Estimates, from a fitted model

# ML-estimated bulk modulus K [gigapascals]
Gd0.3Sm0.7NbO4 158
Cs4CdBr6 12.2
Mg3Yb2 32.6
Ta3AlS9 56
Na3V4F23 13.5
Tb2Ti2Se7 [Fd-3m] 73
Cu0.1Li0.9GaO2 102
Zr0.9Ti0.1 91
LaCl3O12 38.2
HRu [Fm-3m] 261
InN2 165
Rh6Sn5 152
Tm5Sc24 53
Na4P23 21.1
Y2ScTaTe7 38.6
SrY2Ho6O13 148
Li2SrGeO4 87
EuN7ScSi4 188
KZn0.5Mg0.5F3 76
Fe(BrO3)3 [P63] 33.9
Ba6Sn3Si2S13 34.6
KSrAsO4 57
Mn7YO12 180
Rh6C 269